Surrogate-model predictions

Task: estimate the ML-predicted r2SCAN+rVV10 result for a film of cubic NaCl(110) on tetragonal SrMoO₄(001).
Answer: work of separation per unit area 0.5 J/m²

Task: estimate the ML-predicted r2SCAN+rVV10 result for a film of hexagonal MgB₂(101̄1) on α-Ga(100).
Answer: work of separation per unit area 1.8 J/m²

Q: What does ML-predicted r2SCAN+rVV10 give for a film of orthorhombic BaPd(010) on cubic NaF(100) (remark: this method failed a lab check: work of separation)?
A: The work of separation per unit area is 0.3 J/m².

Q: What does ML-predicted r2SCAN+rVV10 give for Pm-3m NbO(100) on Fm-3m ZrN(100)?
A: The work of separation per unit area is 2.2 J/m².

Task: estimate the ML-predicted r2SCAN+rVV10 result for a film of cubic Pd₁₆S₇(110) on orthorhombic Ru₂Si(010).
Answer: work of separation per unit area 3.2 J/m²

Q: What does ML-predicted r2SCAN+rVV10 give for P63/mmc Ti2AlC(0001) on Pm-3m VRh3(100)?
A: The work of separation per unit area is 5.5 J/m².

Task: estimate the ML-predicted r2SCAN+rVV10 result for a film of hexagonal Ru(101̄0) on orthorhombic PdGe(111).
Answer: work of separation per unit area 4.1 J/m²

Q: What does ML-predicted r2SCAN+rVV10 give for Pm-3m TmAu(100) on F-43m SiC(110) (remark: this method failed a lab check: work of separation)?
A: The work of separation per unit area is 3.5 J/m².